Output of a DFT surrogate.

[ML-r2SCAN with HSE06 band edges] BP(110)–HfH2 interface (remark: this method failed a lab check): Ec − EF at the interface = 1.34 eV
[ML-r2SCAN with HSE06 band edges] ScGe on diamond(111) (remark: this method failed a lab check): Ec − EF at the interface = 4.04 eV